Estimates for ideal, clean interfaces

cubic potassium chloride (100) grown on cubic indium arsenide (110) by estimated r2SCAN+rVV10 -> work of separation 0.21 J m-2
tetragonal Ta2Ni(110) grown on full-Heusler Co2MnSn(110) by estimated r2SCAN+rVV10 -> work of separation 4.61 J m-2
wolframite-type indium niobate (110) grown on inverse perovskite potassium auride oxide (110) by estimated r2SCAN+rVV10 -> work of separation 0.91 J m-2
full-Heusler Co2FeAl(110) grown on tantalum nitride (10-11) [P-6m2] by estimated r2SCAN+rVV10 -> work of separation 4.2 J m-2
body-centered cubic potassium(110) grown on rhombohedral yttrium oxyfluoride (0001) by estimated r2SCAN+rVV10 (remark: this method failed a lab check: work of separation) -> work of separation 0.34 J m-2
Fm-3m DyH2(111) on P63/mmc Tl(0001) by estimated r2SCAN+rVV10 -> work of separation 1.13 J m-2
trigonal Ni2In3(0001) grown on cubic titanium carbide (100) by estimated r2SCAN+rVV10 -> work of separation 1.45 J m-2
P63/mmc InGaO3(10-12) on I4/mmm Ba2HfS4(001) by estimated r2SCAN+rVV10 -> work of separation 0.72 J m-2
orthorhombic perovskite SrNbO3(101) grown on tetragonal TiAlN2(110) [rock salt (100)] by estimated r2SCAN+rVV10 -> work of separation 3.49 J m-2
Cr(110) on Na2O(110) (antifluorite structure) by estimated r2SCAN+rVV10 (remark: this method failed a lab check: a work of adhesion's change between two substrates) -> work of separation 1.54 J m-2
B2 PrCd(110) grown on antifluorite sodium oxide (110) by estimated r2SCAN+rVV10 (remark: this method failed a lab check: work of separation) -> work of separation 1.74 J m-2
hexagonal nickel arsenide (10-11) grown on tetragonal Pd4Se(100) by estimated r2SCAN+rVV10 -> work of separation 3.09 J m-2